A fitted model's guesses for known or invented materials:

When Sr₄CoHfO₈ [No. 65] is calculated with ML-r2SCAN+U, the universal anisotropy index A^U is 0.11.
We ran ML-r2SCAN on SrAuAgGa2 [P4/nmm] and found that its universal anisotropy index A^U is 0.7.
When LiFe₂B₆ [No. 71] is calculated with ML-r2SCAN, the universal anisotropy index A^U is 0.5.
When Zr₂Zn₂Sn [No. 12] is calculated with ML-r2SCAN, the universal anisotropy index A^U is 0.6.
We ran ML-r2SCAN on Y6MgGe5 [C2/m] and found that its universal anisotropy index A^U is 0.5.
We ran ML-r2SCAN on Sn₄As₃Te [No. 166] and found that its universal anisotropy index A^U is 0.8.
We ran ML-r2SCAN on Nb3In2Sb4S9 [I4mm] and found that its universal anisotropy index A^U is 1.9.
When Y₄FeRh₃ [No. 6] is calculated with ML-r2SCAN, the universal anisotropy index A^U is 0.4.